Surrogate-model predictions

Crystal  Space group  Case  Functional  Migration barrier [eV]
Ge  Fd-3m  vanadium migration by the interstitial mechanism, diamond-cubic, charge 0  ML-predicted r2SCAN  0.98
bulk 2H-moly disulfide  -  Ni interstitial migration, 1+ charge state  surrogate HSE06  0.56